ML estimates for real and hypothetical materials

With ML-r²SCAN, we obtain for YPb2 on BAs(001) an interface energy per unit area of -0.12 J/m^2.

Calculations on PtAl2 deposited on BAs(001) with ML-r²SCAN yield an interface energy per unit area of 1.04 J/m^2.

With ML-r²SCAN, we obtain for WGe2 deposited on c-BN(001) an interface energy per unit area of 4.64 J/m^2.

With ML-r²SCAN, we obtain for HfB2 deposited on Si(110), with Ti segregation an interface energy per unit area of 1.29 J/m^2.

Calculations on TaRh3 deposited on 3C-SiC(110) with ML-r²SCAN yield an interface energy per unit area of 2.00 J/m^2.

With ML-r²SCAN, we obtain for Rh2P on c-BN(001) an interface energy per unit area of 4.62 J/m^2.

With ML-r²SCAN, we obtain for Ti5Ge3 deposited on α-Ga2O3(0001) an interface energy per unit area of -2.89 J/m^2.

Calculations on Pd5B2 on CdTe(110) with ML-r²SCAN yield an interface energy per unit area of 0.62 J/m^2.

With ML-r²SCAN, we obtain for Ta2Co deposited on InP(100) an interface energy per unit area of 0.18 J/m^2.

Calculations on V3Si deposited on 4H-SiC(0001) with ML-r²SCAN yield an interface energy per unit area of 2.05 J/m^2.

Calculations on ScAl3 deposited on Ga2AsSb(110) with ML-r²SCAN yield an interface energy per unit area of 0.64 J/m^2.

Calculations on Pd2B deposited on AlGaN2(10-10) with ML-r²SCAN yield an interface energy per unit area of 1.37 J/m^2.

With ML-r²SCAN, we obtain for CoIn2 on Si(111) an interface energy per unit area of 0.51 J/m^2.

Calculations on AuGa2 deposited on ZnTe(001) with ML-r²SCAN yield an interface energy per unit area of 0.58 J/m^2.

Calculations on Sc3Si5 deposited on Ga2AsP(001) with ML-r²SCAN yield an interface energy per unit area of 0.15 J/m^2.

Calculations on TiGa3 deposited on 4H-SiC(0001) with ML-r²SCAN yield an interface energy per unit area of 1.52 J/m^2.

With ML-r²SCAN, we obtain for Pd3Sn deposited on 3C-SiC(110) an interface energy per unit area of 1.72 J/m^2.

Calculations on Au2Ga deposited on Si(110), with Sb segregation with ML-r²SCAN yield an interface energy per unit area of 0.49 J/m^2.

With ML-r²SCAN, we obtain for ScGa3 deposited on InGaAs2(001) an interface energy per unit area of 0.25 J/m^2.

Calculations on Pt2Sn3 deposited on Si(100), with Mg segregation with ML-r²SCAN yield an interface energy per unit area of 0.44 J/m^2.

Calculations on NiSi2 on AlGaN2(0001) with ML-r²SCAN yield an interface energy per unit area of 1.16 J/m^2.

Calculations on YSe deposited on CdTe(001) with ML-r²SCAN yield an interface energy per unit area of -0.44 J/m^2.

Calculations on ZrNi2Ga on O-terminated diamond(001) with ML-r²SCAN yield an interface energy per unit area of -3.94 J/m^2.

Calculations on Be5Au deposited on SiGe(100) with ML-r²SCAN yield an interface energy per unit area of 1.07 J/m^2.

Calculations on TiCo2 deposited on diamond(100) with ML-r²SCAN yield an interface energy per unit area of 3.54 J/m^2.

Calculations on YZn3 deposited on Si(110) with ML-r²SCAN yield an interface energy per unit area of 0.59 J/m^2.

Calculations on Sn deposited on BP(001) with ML-r²SCAN yield an interface energy per unit area of 0.88 J/m^2.

With ML-r²SCAN, we obtain for PtPb4 deposited on InGaP2(001) an interface energy per unit area of 0.61 J/m^2.

Calculations on Y2Au deposited on β-Ga2O3(100) with ML-r²SCAN yield an interface energy per unit area of -5.41 J/m^2.

Calculations on Co2B deposited on 6H-SiC(0001) with ML-r²SCAN yield an interface energy per unit area of 2.24 J/m^2.

With ML-r²SCAN, we obtain for RuB2 on CdS(000-1) an interface energy per unit area of 1.46 J/m^2.

Calculations on W deposited on ZnSe(110) with ML-r²SCAN yield an interface energy per unit area of 2.14 J/m^2.